A fitted model's guesses (not calculations):

At the ML-r2SCAN level, Gd11Eu5O24 (space group C2) (at 300 K) shows an anharmonic phonon line width in % of frequency (heat-capacity-weighted average) of 1.57.